Neural-network predictions for materials that may not exist.

- Ba6Sr4Ca6La9Sb15 (Cm): ML-r2SCAN+rVV10 plasma frequency 1.3 eV
- Ba3SrNb2O9 (P63/m): ML-r2SCANh (remark: without LO-TO splitting) highest zone-center phonon frequency 822 cm-1
- calcium difluoride (Fm-3m), T = 300 K: ML-r²SCAN isotopically pure lattice thermal conductivity 10 W/(m K)
- Ni8Rh6Zn (P-1): ML-r²SCAN phonon-limited resistivity at 300 K 16 μΩ cm
- Ba3Au4Ge4 (Immm): ML-r²SCAN formation energy -0.7 eV/atom
- amorphous Zn38Co32B30 oxide: ML-r²SCAN (remark: a learned potential made the glass) static dielectric constant 10
- RbGaAsH (P3m1): ML-r2SCAN+rVV10 mean electron effective mass 0.13 m_e
- Hf5Sn3 on GaN(10-10): ML-r²SCAN interface energy 0.0 J/m²